Properties predicted by machine learning for possibly hypothetical materials (not calculations).

Bi(0001)–ML h-BN interface; ML-r2SCAN+rVV10; rigid work of separation: 0.23 J/m^2
RhTe2–ML ZrNCl interface; ML-r2SCAN+rVV10; rigid work of separation: 0.22 J/m^2
Ag(110)–ML α-In2Se3 (tetrahedral In down) interface; ML-r2SCAN+rVV10; rigid work of separation: 0.60 J/m^2
ZrTe2–ML ZrS3 interface; ML-r2SCAN+rVV10; rigid work of separation: 0.27 J/m^2
Pd(111)–ML SnS2 interface; ML-r2SCAN+rVV10; rigid work of separation: 1.82 J/m^2
Cu(100)–ML BiOCl interface; ML-r2SCAN+rVV10; rigid work of separation: 0.47 J/m^2
monolayer α-In2Se3 (octahedral In down) on ZrSiS; ML-r2SCAN+rVV10; rigid work of separation: 0.33 J/m^2
Ru(10-10)–ML MoSSe (S side down) interface; ML-r2SCAN+rVV10; rigid work of separation: 1.81 J/m^2
TiN(110)–ML ZrS3 interface; ML-r2SCAN+rVV10; rigid work of separation: 2.94 J/m^2
NbSe2–ML SnSe interface; ML-r2SCAN+rVV10; rigid work of separation: 0.44 J/m^2
Ag(111)–ML Bi2Se3 interface; ML-r2SCAN+rVV10; rigid work of separation: 0.78 J/m^2
monolayer HfSe2 on PdTe2; ML-r2SCAN+rVV10; rigid work of separation: 0.26 J/m^2
Sn(100)–ML SnO interface; ML-r2SCAN+rVV10; rigid work of separation: 0.36 J/m^2
monolayer WSi2N4 on Td-WTe2; ML-r2SCAN+rVV10; rigid work of separation: 0.27 J/m^2
Sn(100)–ML SnSe interface; ML-r2SCAN+rVV10; rigid work of separation: 0.55 J/m^2
AuAl2(111)–ML PdS2 interface; ML-r2SCAN+rVV10; rigid work of separation: 1.42 J/m^2